- rhombohedral Ra6CdZr(BO3)6 (space group R-3, no. 148), 300 K: ML-r²SCAN percentage contribution of four-phonon processes to the scattering of heat-carrying phonons 9.9
- cubic CsGdSe2 (space group Fd-3m, no. 227), 300 K: ML-r²SCAN percentage contribution of four-phonon processes to the scattering of heat-carrying phonons 10.0
- K8Li8SeS7 (space group P1), at 300 K: ML-r2SCAN+rVV10 percentage contribution of four-phonon processes to the scattering of heat-carrying phonons 11.7
- monoclinic Ba3CrTa2O9 (space group C2/m, no. 12), 300 K: ML-r2SCAN+U percentage contribution of four-phonon processes to the scattering of heat-carrying phonons 7.4
- tetragonal Sr4GeP4 (space group P4_2/nmc, no. 137), 300 K: ML-r2SCAN+rVV10 percentage contribution of four-phonon processes to the scattering of heat-carrying phonons 4.21
- cubic ordered Al0.7In0.3As (space group F-43m, no. 216), 300 K: ML-r2SCAN+rVV10 percentage contribution of four-phonon processes to the scattering of heat-carrying phonons 10.6
- orthorhombic SbFeO3 (space group Pnma, no. 62), 300 K: ML-r²SCAN percentage contribution of four-phonon processes to the scattering of heat-carrying phonons 11.6
- orthorhombic K2LaCl5 (space group Pnma, no. 62), 300 K: ML-r2SCAN+rVV10 percentage contribution of four-phonon processes to the scattering of heat-carrying phonons 10.3
- trigonal Cs6HfAg2Se3S6 (space group P31m, no. 157), 300 K: ML-r2SCAN+rVV10 percentage contribution of four-phonon processes to the scattering of heat-carrying phonons 15.7
- orthorhombic Sc2AlMoW2N9 (space group Ama2, no. 40), 300 K: ML-r²SCAN percentage contribution of four-phonon processes to the scattering of heat-carrying phonons 5.63
- rhombohedral Pr3ErO6 (space group R-3, no. 148), 300 K: ML-r2SCAN+U percentage contribution of four-phonon processes to the scattering of heat-carrying phonons 2.55
- tetragonal La2MgIrO6 (space group I4/m, no. 87), 300 K: ML-r²SCAN percentage contribution of four-phonon processes to the scattering of heat-carrying phonons 9.6
- monoclinic P (phosphorus) (space group P2_1/m, no. 11), 300 K: ML-r²SCAN percentage contribution of four-phonon processes to the scattering of heat-carrying phonons 9.8
- orthorhombic Dy2ZrS5 (space group Pnma, no. 62), 300 K: ML-r²SCAN percentage contribution of four-phonon processes to the scattering of heat-carrying phonons 3.36
- orthorhombic BiNi2AlO6 (space group Pmn2_1, no. 31), 300 K: ML-r2SCAN+U percentage contribution of four-phonon processes to the scattering of heat-carrying phonons 2.98
- CdGeS2 (space group Pm), at 300 K: ML-r²SCAN percentage contribution of four-phonon processes to the scattering of heat-carrying phonons 15.4
- monoclinic Ba2YF7 (space group P2_1/c, no. 14), 300 K: ML-r²SCAN percentage contribution of four-phonon processes to the scattering of heat-carrying phonons 10.2
- InPS4 (space group P-1), at 300 K: ML-r2SCAN+rVV10 percentage contribution of four-phonon processes to the scattering of heat-carrying phonons 11.6
- triclinic Sn2MoO7 (space group P-1, no. 2), 300 K: ML-r2SCAN+rVV10 percentage contribution of four-phonon processes to the scattering of heat-carrying phonons 5.72
- trigonal Ca2PdPt2O8 (space group P3m1, no. 156), 300 K: ML-r²SCAN percentage contribution of four-phonon processes to the scattering of heat-carrying phonons 3.98
- triclinic PrBi7In8O24 (space group P1, no. 1), 300 K: ML-r²SCAN percentage contribution of four-phonon processes to the scattering of heat-carrying phonons 12.6
- PbSi2O5 (space group Pmn21), at 300 K: ML-r²SCAN percentage contribution of four-phonon processes to the scattering of heat-carrying phonons 15.4
- monoclinic Ag6Ge2SiS9 (space group Cc, no. 9), 300 K: ML-r2SCAN+rVV10 percentage contribution of four-phonon processes to the scattering of heat-carrying phonons 30.9
- monoclinic TiTl18Zn3Se3O23 (space group P2, no. 3), 300 K: ML-r²SCAN percentage contribution of four-phonon processes to the scattering of heat-carrying phonons 18.7